Re: ML-estimated work function of Si2SnN2O2
It's 4.9 electronvolts.
Re: ML-estimated work function of Ag$_{0.35}$Bi$_{0.55}$I$_{1.4}$Cl$_{0.6}$
It's 4.6 electronvolts.